Estimated by a model fitted to DFT

Task: estimate the ML-HSE06 result for F on O's site next to interstitial K in monoclinic HfO2 (P21/c) (remark: shallow levels aren't counted).
Answer: transition level above valence band (0/-2) 5.61 eV